Estimates, from a fitted model

Subject: Sr3CaSb2O9 ML-estimated static permittivity
Hi, the value is 28.